Estimates, from a fitted model

Columns: ML-estimated lattice parameter a [Å]; ML-estimated melting point T_m [K]; ML-estimated average volume per atom [Å^3]; ML-estimated highest zone-centre phonon frequency [cm⁻¹]
Fd-3m Ni2O4Pt 8.2, 1800, 10.4, 670
P63/m SnH6TiI3N3 8.0, 630, 18.9, 2300
R$\bar{3}$c Ba$_2$B$_6$Rh$_9$ 6.4, 1900, 13.9, 600
I4/mcm BaFe$_9$Sn$_4$ 7.1, 1400, 16.6, 280
I4/mmm GdFe$_2$B$_2$ 3.50, 1800, 12.4, 650
R3c Ti$_2$BiAgO$_6$ 5.14, 1400, 11.9, 790
I4/mmm Hf$_2$Pd$_{0.2}$Au$_{0.8}$ 3.32, 1900, 20, 180
R$\bar{3}$m Ti$_3$Pt$_2$ 4.80, 1900, 15.9, 300
Fm$\bar{3}$m SrBi 6.7, 1400, 37, 110
I4/mmm TbMg2Si2 4.78, 1600, 20, 370
P4/nmm YNiPO 3.82, 1800, 14.5, 550
Fm$\bar{3}$m Au$_{0.65}$Ni$_{0.35}$ 3.63, 1300, 14.8, 200
I4mm Ce0.4La0.6IrSi3 4.54, 1800, 17.9, 430
Fm$\bar{3}$m Sr$_2$AgReO$_6$ 6.7, 1600, 13.9, 850
I4/mcm Ta$_5$AlCu$_2$ 6.4, 1900, 16.1, 370
P4/nmm HoTeF 4.11, 1700, 22, 310
P4/nmm NdTiSi 4.09, 1900, 22, 320
R$\bar{3}$m TlNdSe$_2$ 4.27, 1500, 30, 150
Im$\bar{3}$m Mo$_{0.85}$Pt$_{0.15}$ 5.27, 2200, 15.4, 290
Pm$\bar{3}$m B$_3$Cu$_{0.7}$Ir$_{0.3}$N$_{0.93}$ 4.39, 1600, 8.8, 1300
P63/mmc Pt0.8Ni0.2 3.43, 1800, 14.3, 210
Fd$\bar{3}$m Cd$_2$TiO$_4$ 8.9, 1700, 12.6, 710
P6$_3$/mmc ScSn 4.01, 1700, 23, 230
P4/nmm Sr$_3$Mo$_{29}$Si$_4$B$_{10}$ 8.2, 2200, 14.1, 570
P$\bar{4}$3n Li$_4$Be$_3$As$_3$BrO$_{12}$ 8.4, 1400, 12.3, 1000
Fm$\bar{3}$m ZrMn$_{0.29}$Ni$_{0.71}$F$_6$ 8.9, 1300, 15.7, 670
R$\bar{3}$m NaV$_3$Ag$_6$Si$_2$O$_{14}$ 7.8, 1200, 12.8, 1000
P6$_3$/mmc HoTi 3.20, 1600, 24, 180
P-6m2 TbPtSb 6.05, 2000, 23, 160
F-43m Mg5Pt 9.8, 1100, 20, 310
P6/mmm YNi$_4$Pt 4.89, 1900, 14.2, 310
P6$_3$ NaNd$_{2.97}$Ga$_{0.03}$GeS$_7$ 10.1, 1500, 22, 420